Predictions of a model fitted to DFT for materials that may not exist (not simulated directly)

With ML-r2SCAN, we obtain for a stack with a mixed oxide of barium (75%) and zirconium (25%) between amorphous SiO2 and amorphous HfO2 (remark: a learned potential made the glass; this method failed a lab check; the HfO2 is largely crystalline) a ΔVt of -1.13 V.